Surrogate-model predictions

Formula	Method	Remark	Ideal work of separation [J m-2]
Fm-3m Pt(110) on I4/mmm ZrAl3(001)	estimated r2SCAN+rVV10	-	5.72
Cmcm TaB(010) on Pa-3 MgSe2(110)	estimated r2SCAN+rVV10	this method failed a lab check: work of separation	3.35